According to ML-r2SCAN, Al2O3 with an Ag3Mo overlayer (remark: a learned potential made the glass; this method failed a lab check) has an effective work function of 4.10 eV.

According to ML-r2SCAN, crystalline Ti3MoC4 on amorphous HfO2 (remark: a learned potential made the glass; this method failed a lab check) has an effective work function of 4.34 eV.